## MgYPuO₆ (space group P3̄1c)
ML-r2SCAN shifted to the HSE06 gap results
birefringence at long wavelengths: 0.096